Q: What does ML-PBEsol with spin–orbit coupling give for Ir2In3 (P63/mmc, No. 194)?
A: The resistivity at 300 K is 20.9 μΩ cm.

Task: estimate the ML-r²SCAN result for Sr2ZrN2 (P-3m1, No. 164).
Answer: resistivity at 300 K 15.7 μΩ cm

Task: estimate the ML-r²SCAN result for BaDy2SnAu3 (P4/nmm, No. 129).
Answer: resistivity at 300 K 64 μΩ cm

Q: What does ML-r²SCAN give for NaC3 (P-3m1)?
A: The resistivity at 300 K is 6.1 μΩ cm.